# Values estimated by a neural network (not first-principles results)

formula; space group; case; theory; remark; result
interface of InxAl1−xAs (x = 0.5625) with Al0.75Ga0.25As0.9375Sb0.0625, coherently strained to (001)-oriented InP; -; -; ML-HSE06 + SOC; this method failed a lab check; conduction band offset Ec(Al0.75Ga0.25As0.9375Sb0.0625) − Ec(In0.5625Al0.4375As) 0.29 eV
tetragonal PbTiO3(100) covered by rhombohedral TlBiS2(01-12); -; -; ML-r2SCAN+rVV10; this method failed a lab check; interface separation energy 0.77 J/m²
(0001) hexagonal Ti4SiC3 surface; P63/mmc; -; ML-r2SCAN; -; E_surf 2.62 J/m²
interface of In0.625Ga0.375As0.9375P0.0625 with Hg0.25Cd0.1875Mg0.5625S0.75Te0.25, coherently strained to (001)-oriented InP; -; -; ML-HSE06 + SOC; this method failed a lab check; conduction band offset Ec(Hg0.25Cd0.1875Mg0.5625S0.75Te0.25) − Ec(In0.625Ga0.375As0.9375P0.0625) 0.37 eV
cubic MgAl2O4(100)/trigonal SrMg2As2(10-11) heterointerface; -; -; ML-r2SCAN+rVV10 with HSE06 band edges; -; valence band offset Ev(MgAl2O4) − Ev(SrMg2As2) -4.03 eV
Si0.8125Ge0.1875/Si0.5625Ge0.4375 on Ge(001); -; -; ML-HSE06 + SOC; this method failed a lab check; valence band offset Ev(Si0.8125Ge0.1875) − Ev(Si0.5625Ge0.4375) -0.12 eV
monoclinic HfLiRbS3; P21/m; -; ML-r2SCAN; -; hole effective mass mh* 1.21 m₀
cubic Si3N4 (trisilicon tetranitride); Fd-3m; Cr_Si defect; ML-HSE06; further charges may be stable; (1+/0) level relative to the valence band maximum 0.75 eV